Estimates, from a fitted model

# ML-estimated band gap [electron volts]; ML-estimated static dielectric constant; ML-estimated volume per atom [Å^3]; ML-estimated heat of formation [eV/atom]; ML-estimated characteristic Debye temperature [kelvin]
Ce0.93Sm0.07O1.925 3.20, 24, 13.4, -3.81, 449
Gd2Ge2S2O5 3.69, 13, 16.0, -2.51, 345
K0.25Rb0.75CrS2 1.68, 10, 21, -1.16, 318
CaCoSO 1.68, 12, 16.8, -1.85, 335
RbYO2 5.58, 13, 17.0, -3.03, 400
SrHgGeTe0.02Se3.98 2.30, 14, 28, -0.88, 182
AgTa3(TeO6)2 3.65, 37, 13.8, -2.19, 311
Cu1.63Ni0.37O 2.33, 8, 12.2, -0.69, 214
Cs2.4Rb0.6NdCr3O12 (C2/c) 2.45, 8, 18.8, -2.25, 228
Sc2Se2.9O0.1 1.45, 20, 23, -1.95, 295
Ti1.06Cr0.94O3 (R-3) 0.66, 20, 10.2, -2.84, 625
Rb2GeEuSe4 2.04, 9, 32, -1.35, 161
BaLi2Sn0.96Sb0.04Se4 2.13, 11, 27, -1.30, 206
S2Ta2O11 4.28, 16, 13.6, -2.19, 359
AgScSe2 (I-42d) 1.42, 19, 22, -1.22, 216
Sr0.08Ba0.92GaAlS4 4.22, 9, 25, -1.62, 273